According to ML-r²SCAN with HSE06's shift, amorphous Hf53Si30Sc17 oxide (remark: a learned potential made the glass; this method failed a lab check) has a predicted Tauc gap of 5.77 eV.
At the ML model of a dielectric-dependent hybrid + SOC level, KTaO3/SrHf0.5Ge0.5O3 on PrScO3(001) (remark: this method failed a lab check) shows an electron barrier from the first layer into the second of 2.81 eV.
At the ML-r²SCAN+rVV10 level, a film of Bi(0001) on V-terminated VB2(0001) (remark: this method failed a lab check) shows a work of separation of 1.91 J/m².
At the ML-DFT (r2SCAN) level, the (100) surface of ScNi4As3 (Pnma, #62) shows a surface energy of 1.05 J/m2.
According to ML-r²SCAN+rVV10, the (10-14) surface of Nd3MnAlZn4NiS12 (R3m, #160) (remark: 4f levels left out) has an ionization energy of 5.22 eV.
According to ML-DFT (r2SCAN), an amorphous SiO2–HfO2 dielectric stack incorporating a layer of Ba–Te–O with cation fractions of 75% Ba and 25% Te (remark: a learned potential made the glass; this method failed a lab check; the HfO2 is largely crystalline) has a threshold shift of -1.191 V.
At the ML-DFT (r2SCAN) level, the (110) surface of VNi2Pt (I-4m2, #119) shows a work function of 4.58 eV.
According to ML-DFT (r2SCAN), the (10-14) surface of BaPdSb (P63/mmc, #194) has a work function of 3.48 eV.